compound  space group  method  result
Nb3NiRu2  P4/mmm  ML-r²SCAN  predicted band gap 0.00 eV
Cr2Cu2HfO14Pt4  C2/c  ML-HSE06  formation energy -1.32 eV per atom
C2O8Sn3  C2/m  ML-r2SCAN+U and HSE06  static dielectric constant 16.8
Cr4Se10Sn3Te4Zn2  Pc  ML-r2SCAN+rVV10  predicted band gap 0.07 eV